Approximate values from a learned model for possibly hypothetical materials

Calculations on a-Hf-Al-Zr-O-N (cation ratio Hf:Al:Zr = 77:15:8, N/(N+O) = 0.5) with ML-r2SCAN with HSE06's shift (remark: a learned potential made the glass; this method failed a lab check) yield an estimated Tauc optical gap of 3.3 eV.